WNF₃ (P1̄, No. 2); ML-r²SCAN; elastic shear modulus: 11 GPa